Machine-learning estimates for real and hypothetical materials (not calculations).

formula & space group & case & method & remark & result \\
\hline
Ca$_4$Ta$_2$O$_9$ & No. 14 & Ni at the Ta position, at the allowed chemical potentials that minimize its formation energy & ML-r2SCAN with HSE06 band edges & further charges may be stable & E$_{form}$ (E$_F$ at midgap) 0.54 eV \\
MgAgP & No. 166 & (0001) facet & ML-DFT-r2SCAN & - & E$_{vac}$ − E$_{VBM}$ 3.75 eV \\
PaSi$_2$ & No. 194 & - & ML-DFT-r2SCAN & - & room-temperature resistivity 33.9 μΩ-cm \\
PAs$_3$S$_6$ & No. 11 & neutral vacant As site, As-rich & ML-r2SCAN+rVV10 & - & formation enthalpy 0.90 eV \\